Read every value below as a machine-learned estimate of what the stated method would give, not as a calculation or measurement. Some random noise has been added.

Entry for Sb substituting for O paired with a Ni interstitial defect (Sb_O–Ni_i) in A-La2O3: surrogate HSE06 binding energy (positive if they attract) (between neutral defects) = 3.8 eV.
For the hydrogen–tungsten complex (H$_{i}$–W$_{Ga}$) in CuAu-I ordered InGaAs$_{2}$ (ordered alloy structure), the surrogate HSE06 binding energy (positive if they attract) (between neutral defects) is 1.3 eV.
The predicted pairing energy (energy released on pairing) for neutral pair from neutral constituents for C on N's site next to S on N's site in h-BN (P63/mmc), using surrogate HSE06, is about 4.6 eV.
Surrogate HSE06 puts the pair binding energy (neutral defects, energy released on pairing) for the W_In-Na_Zn complex in InGaZnO4 (P2/m, an ordered alloy) at 1.7 eV.
With surrogate HSE06, the pairing energy for neutral pair from neutral constituents (positive if bound) for the Si–Mo complex (Si_Ge–Mo_i) in α-quartz GeO2 (P3_121, no. 152) is -0.03 eV.
The entry for the Ta_Sc-Ge_Sc complex in cubic Sc2O3 (Ia-3) records the surrogate HSE06 Eb (positive means attraction) for neutral pair from neutral constituents as -0.1 eV.
Surrogate HSE06 | Ge on La's site next to interstitial Pd in hexagonal La2O3 (P-3m1) | pair binding energy (neutral pair from neutral constituents, > 0 is attractive) | about 1.8 eV
As for a Nbᵢ-Znᵢ pair in ZnO, the Eb for neutral pair from neutral constituents (energy released on pairing) with surrogate HSE06 comes out at 0.50 eV.
When a complex of ruthenium at a site normally held by W and an added aluminum atom on top of the layer at nearest-neighbour separation in single-layer WSe$_{2}$ is treated with surrogate HSE06, the pair binding energy (neutral charge states, negative if unbound) is 2.0 eV.
Note on a defect pair of an In-on-Mo substitution and a S-site vacancy (In(Mo)–V(S)) in 2H-MoS2 (P63/mmc, #194): binding energy Eb (neutral pair from neutral constituents, positive means attraction) with surrogate HSE06 is 1.83 eV.
This section concerns the Cl(As)-Au(i) associate in cubic boron arsenide (F-43m), whose binding energy (positive if they attract) (between neutral defects) in surrogate HSE06 is about 2.9 eV.
According to surrogate HSE06, the complex binding energy (positive = bound) for neutral pair from neutral constituents for a vacancy of Ga next to Bi on Ga's site in CuAu-I ordered InGaAs2 (P-4m2, an ordered alloy) equals 2.3 eV.
